Estimated by a model fitted to DFT

According to ML-predicted DFT-HSE06, Cd on C's site next to interstitial vanadium (V, which isn't a vacancy) in C [Fd-3m] (remark: shallow levels aren't counted) has a charge-state transition level (0/+1) referenced to the VBM of 2.22 eV.
At the ML-HSE06 level, Be on Si's site next to K on Si's site in zircon-type HfSiO4 (remark: shallow levels aren't counted) shows a transition level above valence band (0/-1) of 1.63 eV.
According to ML-HSE06, a complex of Se on the O site and a vacant O site in monoclinic HfO2 (remark: shallow levels aren't counted) has a ε(+6/+4) − E_V of 0.49 eV.
According to ML-estimated HSE06, the B-on-Al substitution immediately neighbouring one Fe atom in place of a host Al atom in alpha-Al2O3 [R-3c] (remark: shallow levels aren't counted) has a (+1/0) level measured from the valence band maximum of 1.37 eV.